1. monolayer PtTe2 on Cd(0001): ML-r2SCAN+rVV10 unrelaxed separation energy per unit area 0.6 J/m2
2. single-layer zirconium nitride chloride/PdBi₂: ML-r2SCAN+rVV10 unrelaxed separation energy per unit area 0.3 J/m2